formula; functional; interface energy [J/m²]
TaSi2/4H-SiC(0001) contact; ML-r2SCAN meta-GGA; 2.6
MoNi3/H-terminated diamond(111) contact; ML-r2SCAN meta-GGA; 1.4
CaGe/ZnO(10-10) contact; ML-r2SCAN meta-GGA; -1.7
Zr2Pd/InP(110) contact; ML-r2SCAN meta-GGA; -0.9